# A fitted model's guesses for real and hypothetical materials (not calculations)

According to ML-r2SCAN+rVV10, R-3c GaF3(10-14) on Cmc21 Sr2Nb2O7(010), fit 2 (remark: this method failed a lab check) has a W_sep of 1.0 J/m2.

At the ML-r2SCAN+rVV10 level, KTaO3(110) with a Cu3Au(110) overlayer (remark: this method failed a lab check) shows a W_sep of 1.1 J/m2.